According to ML-DFT (r2SCAN), hexagonal SnCo₂Sc [P6₃/mmc] has a reflectivity (650 nm) of 50.1 %.
At the ML-DFT (r2SCAN) level, TiTaMnRh [P4mm] shows a reflectivity (650 nm) of 54.3 %.
At the ML-r²SCAN+rVV10 level, cubic La₃SbBr₃ [I4₁32] shows a reflectivity (650 nm) of 18.4 %.
According to ML-DFT (r2SCAN), Sr3Zn2Sn3 [Cmcm] has a reflectivity (650 nm) of 54.7 %.
At the ML-DFT (r2SCAN) level, tetragonal Ru₂Mo₆InAl₆Sr₅ [P4/mmm] shows a reflectivity (650 nm) of 52.0 %.
At the ML-DFT (r2SCAN) level, hexagonal PdAu₃Ca [P6₃/mmc] shows a reflectivity (650 nm) of 56.9 %.
At the ML-DFT (r2SCAN) level, tetragonal AuTa₃Sc₄ [P4/mmm] shows a reflectivity (650 nm) of 59.1 %.
At the ML-DFT (r2SCAN) level, monoclinic In₃Ir₂La₂ [C2/m] shows a reflectivity (650 nm) of 49.7 %.